Properties predicted by machine learning for materials that may not exist (not simulated directly).

1. Ge15O8N14 in Pc, #7: ML-r²SCAN predicted band gap 2.55 eV
2. LaAl0.75Sc0.25O3/CaHfO3 on CaZr0.5Ge0.5O3(001): an ML model of a dielectric-dependent hybrid with spin–orbit coupling (remark: this method failed a lab check) electron barrier from the first layer into the second 0.31 eV
3. GaN channel with an amorphous Si0.8Ta0.2O2.1 dielectric: ML-r2SCAN with hybrid band edges (remark: a learned potential made the glass; this method failed a lab check) electron barrier 2.84 eV
4. Sr2GaNbO6 in Fm-3m, Sr vacancy, in the growth that favours it most: ML-r2SCAN with HSE06 band edges (remark: further charges may be stable) formation energy with Fermi level in mid gap 0.60 eV